Machine-learned estimates follow: all values approximate what the named method would give, and none is a calculation or measurement. Some random noise has been added.

Here the binding energy of the complex for neutral pair from neutral constituents (positive if bound) for Se on Si's site next to interstitial vanadium in zinc-blende SiGe (F-43m, an ordered alloy) is given by surrogate HSE06 as 0.6 eV.
The short answer is that the surrogate HSE06 E_b (neutral defects, > 0 is attractive) for the Pt_{i}–As_{Ge} complex in diamond-cubic Ge (Fd-3m, #227) is 0.5 eV.
The sequential binding energy (energy with which the preformed neutral cluster holds one further neutral interstitial) obtained with surrogate HSE06 for a single H interstitial added to a vacancy with two Bi on neighbouring lattice sites in diamond cubic Si is 2.4 eV.
Note that the surrogate HSE06 binding energy (positive if they attract) (between neutral defects) for the Co_Ge–C_i complex in zinc-blende Si0.5Ge0.5 (F-43m, ordered alloy phase) is 1.95 eV.
The short answer is that the surrogate HSE06 vacancy-dopant cluster binding energy (amount by which the neutral cluster lies below all its isolated neutral parts) for the vacancy-centred Se2P2V cluster in α-Ge is 7.0 eV.
For the W_Si-Ti_i associate in Si-I, the surrogate HSE06 Eb (neutral defects, isolated defects minus complex) is about 1.97 eV.
Going by surrogate HSE06, the interstitial trapping energy (energy before capture minus energy after, neutral charge states throughout) for a complex of one vacancy and one Mg on adjoining lattice sites in diamond-cubic Ge (#227) with one Pt atom in an interstitial position attached should be 3.0 eV.
